Estimated by a model fitted to DFT

Calculations on a Bi2Ru2O7(100)/IrO2(110) stack with ML-predicted r2SCAN+rVV10 yield a separation work of 1.84 J/m².

With ML-predicted r2SCAN+rVV10, we obtain for a NbRu(110)/InBi(001) stack a separation work of 2.14 J/m².

With ML-predicted r2SCAN+rVV10, we obtain for a Co2Si(001)/ZnAl2S4(110) stack (remark: this method failed a lab check: work of separation) a separation work of 1.71 J/m².

Calculations on P4/mmm MnGa(001) on Fm-3m Al(100) with ML-predicted r2SCAN+rVV10 yield a separation work of 4.17 J/m².

With ML-predicted r2SCAN+rVV10, we obtain for a Ga(001)/Ru(0001) stack a separation work of 3.55 J/m².

Calculations on a Mo(100)/HoTe(100) stack with ML-predicted r2SCAN+rVV10 yield a separation work of 2.68 J/m².

With ML-predicted r2SCAN+rVV10, we obtain for a TaN(10-10) [P-6m2]/BP(100) stack (remark: this method failed a lab check: work of separation) a separation work of 1.95 J/m².

Calculations on Pnma CaZrO3(010) on Pm-3m LaAlO3(110) with ML-predicted r2SCAN+rVV10 yield a separation work of 2.08 J/m².